R-3m KErTe₂(0001) on F-43m AlP(110) / ML-r²SCAN+rVV10 with HSE06 band edges (remark: 4f levels left out) / valence offset (film less substrate) 2.2 eV
NaCa₃Al₅GeO₁₃ (P1, No. 1) / ML-hybrid DFT (HSE06) / estimated band gap 5.7 eV
amorphous SiO₂/HfO₂ stack with an oxide layer whose cations are 75% indium and 25% praseodymium / ML-DFT (r2SCAN) (remark: a learned potential made the glass; this method failed a lab check; the HfO2 is largely crystalline) / threshold shift -0.29 V
Pnma GeSe(100) on an Im-3m Mo(100) substrate / ML-r²SCAN+rVV10 (remark: this method failed a lab check) / work of separation 2.9 J/m²
Sr₂Pt₄Zn₃ (Cmce, No. 64) / ML-DFT (r2SCAN) / shear modulus 38 GPa
C₄H₂₀MnN₄O₁₈V₆ (P-1, No. 2) / ML-r²SCAN+U+rVV10 / electron effective mass 11 m_e
RhCa (P321, No. 150) / ML-DFT (r2SCAN) / resistivity at 300 K 36 μΩ cm
CeO₂(111) (fluorite type) with a CuPd(110) overlayer / ML-r²SCAN+rVV10 with HSE06 band edges / electron barrier 0.9 eV